Machine-learning estimates, not calculations

Formula & Functional & Remark & Work of separation [J/m²] \\
\hline
Os(0001) on SrHfO3(001) (orthorhombic perovskite structure) & estimated r2SCAN+rVV10 & this method failed a lab check: a work of adhesion's change between two substrates & 1.47 \\
Pt3Ge(112)/CoSi2(110) & estimated r2SCAN+rVV10 & - & 3.79 \\
Co2FeGa(100)/Pt(111) & estimated r2SCAN+rVV10 & - & 4.94 \\
Zr3AlN(010)/Hf5Al3N(10-10) & estimated r2SCAN+rVV10 & - & 3.76 \\
Mg3Sb2(0001)/Tl2O(0001) & estimated r2SCAN+rVV10 & - & 0.43 \\
CuSe2(001)/MoB(001) & estimated r2SCAN+rVV10 & - & 2.03 \\
tetragonal MoO2(101)/Bi2O2Se(112) & estimated r2SCAN+rVV10 & this method failed a lab check: work of separation & 0.83 \\
As(0001)/hexagonal GaN(0001)B & estimated r2SCAN+rVV10 & this method failed a lab check: work of separation & 0.84 \\
Pt(111)/N-terminated Ti3AlN(111) (antiperovskite type) interface & estimated r2SCAN+rVV10 & this method has passed no lab check, and failed one on pairs that react & 4.1 \\
PdSi(101)/HoN(100) & estimated r2SCAN+rVV10 & this method failed a lab check: work of separation & 1.6 \\
P-1 HfZrO4(001) [baddeleyite (001)] on Fm-3m MgS(100) & estimated r2SCAN+rVV10 & - & 1.79 \\
Al(111)/Ta2N(0001) & estimated r2SCAN+rVV10 & - & 4.31 \\
CuZn(110)/BeO(11−20) (wurtzite type) interface & estimated r2SCAN+rVV10 & this method failed a lab check: a work of adhesion's change between two substrates & 0.53 \\
Fd-3m SrPd2(100) on P4/nmm LiOH(001) & estimated r2SCAN+rVV10 & this method failed a lab check: work of separation & 0.9 \\
TaRu(110)/V2C(010) & estimated r2SCAN+rVV10 & - & 5.11 \\
CoSn(0001)/IrO2(101) & estimated r2SCAN+rVV10 & - & 3.02 \\